# ML estimates for real and hypothetical materials (not first-principles results)

Task: estimate the ML-HSE06+SOC result for In$_{0.75}$Ga$_{0.25}$As$_{0.8125}$Sb$_{0.1875}$/In$_{0.25}$Al$_{0.75}$Sb on a (001) GaSb substrate (remark: this method failed a lab check).
Answer: ΔE$_{v}$ (In$_{0.75}$Ga$_{0.25}$As$_{0.8125}$Sb$_{0.1875}$ relative to In$_{0.25}$Al$_{0.75}$Sb) -0.18 eV

Q: What does ML-HSE06+SOC give for germanium/Hg$_{0.3125}$Mg$_{0.6875}$S on a (001) GaAs substrate (remark: this method failed a lab check)?
A: The ΔE$_{v}$ (Ge relative to Hg$_{0.3125}$Mg$_{0.6875}$S) is 2.08 eV.

Q: What does ML-HSE06+SOC give for InAs$_{0.9375}$P$_{0.0625}$/InAs$_{0.5625}$P$_{0.4375}$ on a (001) In$_{0.8125}$Al$_{0.1875}$As substrate (remark: this method failed a lab check)?
A: The ΔE$_{v}$ (InAs$_{0.9375}$P$_{0.0625}$ relative to InAs$_{0.5625}$P$_{0.4375}$) is 0.19 eV.

Task: estimate the ML-HSE06+SOC result for GaAs$_{0.6875}$Sb$_{0.3125}$/Al$_{0.8125}$Ga$_{0.1875}$As$_{0.5}$Sb$_{0.5}$ on a (110) Si$_{0.625}$Ge$_{0.375}$ substrate (remark: this method failed a lab check).
Answer: ΔE$_{v}$ (GaAs$_{0.6875}$Sb$_{0.3125}$ relative to Al$_{0.8125}$Ga$_{0.1875}$As$_{0.5}$Sb$_{0.5}$) 0.22 eV

Q: What does ML-HSE06+SOC give for In$_{0.4375}$Al$_{0.4375}$Ga$_{0.125}$Sb/In$_{0.8125}$Ga$_{0.1875}$As$_{0.0625}$P$_{0.9375}$ on a (110) InP substrate (remark: this method failed a lab check)?
A: The ΔE$_{v}$ (In$_{0.4375}$Al$_{0.4375}$Ga$_{0.125}$Sb relative to In$_{0.8125}$Ga$_{0.1875}$As$_{0.0625}$P$_{0.9375}$) is 1.24 eV.

Task: estimate the ML-HSE06+SOC result for In0.375Ga0.625As/Al0.125Ga0.875As on GaAs(001) (remark: this method failed a lab check).
Answer: ΔE$_{v}$ (In$_{0.375}$Ga$_{0.625}$As relative to Al$_{0.125}$Ga$_{0.875}$As) 0.23 eV

Q: What does ML-HSE06+SOC give for In0.5625Ga0.4375As/Cd0.8125Mg0.1875S0.875Se0.125 on InP(001) (remark: this method failed a lab check)?
A: The ΔE$_{v}$ (In$_{0.5625}$Ga$_{0.4375}$As relative to Cd$_{0.8125}$Mg$_{0.1875}$S$_{0.875}$Se$_{0.125}$) is 1.41 eV.

Task: estimate the ML-HSE06+SOC result for indium phosphide/Zn$_{0.9375}$Cd$_{0.0625}$Te on a (001) InP substrate (remark: this method failed a lab check).
Answer: ΔE$_{v}$ (InP relative to Zn$_{0.9375}$Cd$_{0.0625}$Te) -0.58 eV

Task: estimate the ML-HSE06+SOC result for In0.8125Al0.1875As0.75P0.25/Al0.75Ga0.25As0.3125Sb0.6875 on InP(001) (remark: this method failed a lab check).
Answer: ΔE$_{v}$ (In$_{0.8125}$Al$_{0.1875}$As$_{0.75}$P$_{0.25}$ relative to Al$_{0.75}$Ga$_{0.25}$As$_{0.3125}$Sb$_{0.6875}$) -0.45 eV

Task: estimate the ML-HSE06+SOC result for In$_{0.25}$Al$_{0.75}$Sb/cadmium sulfide on a (001) In$_{0.6875}$Ga$_{0.3125}$P substrate (remark: this method failed a lab check).
Answer: ΔE$_{v}$ (In$_{0.25}$Al$_{0.75}$Sb relative to CdS) 2.12 eV

Task: estimate the ML-HSE06+SOC result for In$_{0.375}$Al$_{0.625}$Sb$_{0.375}$P$_{0.625}$/Al$_{0.4375}$Ga$_{0.5625}$As on a (110) GaAs substrate (remark: this method failed a lab check).
Answer: ΔE$_{v}$ (In$_{0.375}$Al$_{0.625}$Sb$_{0.375}$P$_{0.625}$ relative to Al$_{0.4375}$Ga$_{0.5625}$As) 0.38 eV

Task: estimate the ML-HSE06+SOC result for Si$_{0.5625}$Ge$_{0.40625}$Sn$_{0.03125}$/germanium on a (001) Si$_{0.25}$Ge$_{0.75}$ substrate (remark: this method failed a lab check).
Answer: ΔE$_{v}$ (Si$_{0.5625}$Ge$_{0.40625}$Sn$_{0.03125}$ relative to Ge) -0.43 eV

Task: estimate the ML-HSE06+SOC result for In$_{0.125}$Ga$_{0.875}$As$_{0.6875}$Sb$_{0.3125}$/indium arsenide on a (001) In$_{0.625}$Ga$_{0.375}$As$_{0.4375}$P$_{0.5625}$ substrate (remark: this method failed a lab check).
Answer: ΔE$_{v}$ (In$_{0.125}$Ga$_{0.875}$As$_{0.6875}$Sb$_{0.3125}$ relative to InAs) 0.13 eV

Task: estimate the ML-HSE06+SOC result for In$_{0.5625}$Al$_{0.4375}$As/In$_{0.4375}$Al$_{0.5625}$As on a (110) GaAs substrate (remark: this method failed a lab check).
Answer: ΔE$_{v}$ (In$_{0.5625}$Al$_{0.4375}$As relative to In$_{0.4375}$Al$_{0.5625}$As) 0.12 eV

Q: What does ML-HSE06+SOC give for In0.5Ga0.5As0.5625P0.4375/Al0.125Ga0.875As0.8125Sb0.1875 on InP(001) (remark: this method failed a lab check)?
A: The ΔE$_{v}$ (In$_{0.5}$Ga$_{0.5}$As$_{0.5625}$P$_{0.4375}$ relative to Al$_{0.125}$Ga$_{0.875}$As$_{0.8125}$Sb$_{0.1875}$) is -0.31 eV.

Task: estimate the ML-HSE06+SOC result for gallium phosphide/AlAs$_{0.3125}$P$_{0.6875}$ on a (110) AlAs substrate (remark: this method failed a lab check).
Answer: ΔE$_{v}$ (GaP relative to AlAs$_{0.3125}$P$_{0.6875}$) 0.46 eV